MgTiAl4CrIn in P312, trigonal / ML-r2SCAN / bulk modulus: 88 GPa